Predictions of a model fitted to DFT for possibly hypothetical materials

- CoP4O12 in I41/acd: ML-r²SCAN+U heat of formation -1.99 eV per atom